Estimated by a model fitted to DFT

Formula, Theory, Remark, Work of separation [J/m²]
Al5C3N(0001) covered by HfSiO4(100), estimated r²SCAN+rVV10, -, 1.04
Al(111) covered by Ta2B(001), estimated r²SCAN+rVV10, -, 3.67
Be(0001) on Li2CO3(001) (zabuyelite structure), estimated r²SCAN+rVV10, this method failed a lab check: a work of adhesion's change between two substrates, 0.29
Ni(111) on top of Nb2O5(111), estimated r²SCAN+rVV10, this method failed a lab check: a work of adhesion's change between two substrates, 1.26
CdTe(111)A covered by RuB2(100), estimated r²SCAN+rVV10, this method failed a lab check: work of separation, 1.18
K2O(111) covered by hexagonal CdSe(0001)A, estimated r²SCAN+rVV10, -, 0.88
Ca3PN(110) covered by CaCN2(11-20), estimated r²SCAN+rVV10, -, 0.88
hexagonal CuAlO2(10-10) covered by LaGa2(10-11), estimated r²SCAN+rVV10, this method failed a lab check: work of separation, 1.22
RbLuS2(10-11) covered by Zr5Te4(110), estimated r²SCAN+rVV10, this method failed a lab check: work of separation, 0.97
ScTaO4(110) covered by Pd3S(110), estimated r²SCAN+rVV10, this method failed a lab check: work of separation, 0.93
LiZnN(110) covered by Nb4O5(100), estimated r²SCAN+rVV10, this method failed a lab check: work of separation, 3.72
P63/mmc Sc2O2S(0001) on R3m Sb2TeSe2(0001), estimated r²SCAN+rVV10, -, 0.27